Learned estimates of DFT results for materials that may not exist:

ML-DFT (r2SCAN) run on HfTa2Ti6Ag12 [I4/mmm] finished: interband ε2 (5 eV) = 7.05
ML-DFT (r2SCAN) run on ZrIrPt [Cmcm] finished: Poisson ratio = 0.340
ML-DFT (r2SCAN) run on CaAg₃Zr₂ [P6/mmm] finished: lowest plasmon = 11.1 eV
ML-r2SCAN+rVV10 run on P63mc BeO(10-10) on C2/m Al2O3(100) finished: interface dipole = -0.05 eV